Calculated results with some random noise added

## monoclinic HfO2, interstitial N
approximate HSE06 results
remark: N_i can rearrange into a lower defect
transition level for 0/-1 relative to the VBM: 2.89 eV

## 4H-SiC, silicon at a carbon site next to a V_C vacancy
approximate HSE06 results
remark: Si_C–v_C can rearrange into a lower defect
0/-1 ionization level above the VBM: 2.28 eV

## α-Al2O3, complex of F on the O site and a La_Al substitution
approximate HSE06 results
remark: some electrons of F_O–La_Al(-2) may be the host's own
location of ε(-1/-2) above the valence band edge: 7.26 eV

## wurtzite AlN [P63mc], one N atom in an interstitial position immediately neighbouring an extra H atom between lattice sites
approximate HSE06 results
ε(+1/0) − E_V: 2.16 eV

## diamond cubic Si [Fd-3m], As on Si's site next to Se on Si's site
approximate HSE06 results
remark: at or just beyond a band edge in HSE06
E(+2/+1) − E_VBM: 0.12 eV

## wurtzite GaN, Sc-on-Ga substitution and the N_i defect on neighbouring sites
approximate HSE06 results
0/-1 level relative to the VBM: 1.94 eV